{"compound": "TeSe₅", "space_group": "C2", "system": "selenium-site bromine", "method": "ML-r2SCAN+rVV10 with HSE06 band edges", "remark": "further charges may be stable", "transition level ε(0/+) measured from the VBM [eV]": 0.69}
{"compound": "HfTiO₄", "space_group": "P1̄", "system": "titanium-site iron", "method": "ML-hybrid DFT (HSE06)", "remark": "further charges may be stable", "transition level ε(0/+) measured from the VBM [eV]": 0.75}
{"compound": "Ca4Te3Se", "space_group": "P-4m2", "system": "Se vacancy", "method": "ML-hybrid DFT (HSE06)", "remark": "further charges may be stable", "transition level ε(0/+) measured from the VBM [eV]": 2.11}
{"compound": "ZnZrN₂", "space_group": "P3m1", "system": "zirconium-site titanium", "method": "ML-r2SCAN with HSE06 band edges", "remark": "further charges may be stable", "transition level ε(0/+) measured from the VBM [eV]": 0.01}
{"compound": "orthorhombic CaBi₂Ta₂O₉", "system": "calcium-site lanthanum", "method": "ML-hybrid DFT (HSE06)", "remark": "further charges may be stable", "transition level ε(0/+) measured from the VBM [eV]": 4.12}
{"compound": "chalcopyrite GaAlP₂", "system": "phosphorus self-interstitial", "method": "ML-r2SCAN+rVV10 with HSE06 band edges", "remark": "further charges may be stable", "transition level ε(0/+) measured from the VBM [eV]": 1.09}
{"compound": "Y₂(CN₂)₃", "space_group": "R3̄c", "system": "antisite nitrogen on the yttrium sublattice", "method": "ML-hybrid DFT (HSE06)", "remark": "further charges may be stable", "transition level ε(0/+) measured from the VBM [eV]": 1.32}
{"compound": "GeS₂", "space_group": "I4₁/acd", "system": "antisite sulfur on the germanium sublattice", "method": "ML-r2SCAN+rVV10 with HSE06 band edges", "remark": "further charges may be stable", "transition level ε(0/+) measured from the VBM [eV]": 1.06}
{"compound": "Rb2Li2TiSe4", "space_group": "P42/mcm", "system": "Nb on Ti's site", "method": "ML-r2SCAN+rVV10 with HSE06 band edges", "remark": "further charges may be stable", "transition level ε(0/+) measured from the VBM [eV]": 1.89}
{"compound": "double perovskite Ba₂TmNbO₆", "system": "barium-site strontium", "method": "ML-r2SCAN with HSE06 band edges", "remark": "further charges may be stable; 4f levels left out", "transition level ε(0/+) measured from the VBM [eV]": 0.57}
{"compound": "Al₄CO₄", "space_group": "Cmc2₁", "system": "aluminum-site manganese", "method": "ML-hybrid DFT (HSE06)", "remark": "further charges may be stable", "transition level ε(0/+) measured from the VBM [eV]": 0.95}
{"compound": "Li5FeO4", "space_group": "Pbca", "system": "Y on Li's site", "method": "ML-hybrid DFT (HSE06)", "remark": "further charges may be stable", "transition level ε(0/+) measured from the VBM [eV]": 3.96}